CsGaCl<sub>4</sub> (caesium tetrachlorogallate) (Pnma) / ML-r²SCAN+U+rVV10 / predicted rate of change of the minimum vertical gap with the natural logarithm of volume: -0.25 eV
Ag<sub>3</sub>SbSe<sub>4</sub> (Pmn2<sub>1</sub>) / ML-r²SCAN+rVV10 / predicted rate of change of the minimum vertical gap with the natural logarithm of volume: -0.78 eV
Y<sub>2</sub>CuGe<sub>4</sub>O<sub>12</sub> (P-1) / ML-r2SCAN / predicted rate of change of the minimum vertical gap with the natural logarithm of volume: -0.77 eV
Zn<sub>10</sub>Ru<sub>2</sub>Pt<sub>3</sub>O<sub>20</sub> (Cmmm) / ML-r2SCAN / predicted rate of change of the minimum vertical gap with the natural logarithm of volume: 0.39 eV
C<sub>24</sub>H<sub>20</sub>Ge<sub>3</sub>N<sub>10</sub>O<sub>10</sub> (P1) / ML-r²SCAN+rVV10 / predicted rate of change of the minimum vertical gap with the natural logarithm of volume: 1.05 eV
AlO(OH) (Pmn21) / ML-r2SCAN / predicted rate of change of the minimum vertical gap with the natural logarithm of volume: -10.28 eV
Gd<sub>2</sub>RuO<sub>6</sub> (C2/m) / ML-r2SCAN / predicted rate of change of the minimum vertical gap with the natural logarithm of volume: 0.44 eV
Sr<sub>2</sub>LaGaV<sub>2</sub>O<sub>9</sub> (C2) / ML-r²SCAN+rVV10 / predicted rate of change of the minimum vertical gap with the natural logarithm of volume: 1.64 eV
La<sub>2</sub>Y<sub>3</sub>InO<sub>9</sub> (Pnma) / ML-r2SCAN / predicted rate of change of the minimum vertical gap with the natural logarithm of volume: -3.97 eV
Pr<sub>2</sub>LuRhO<sub>6</sub> (P2<sub>1</sub>/c) / ML-r2SCAN (remark: 4f levels left out) / predicted rate of change of the minimum vertical gap with the natural logarithm of volume: -2.72 eV
Rb6SrBr8 (C2/m) / ML-r²SCAN+rVV10 / predicted rate of change of the minimum vertical gap with the natural logarithm of volume: -2.10 eV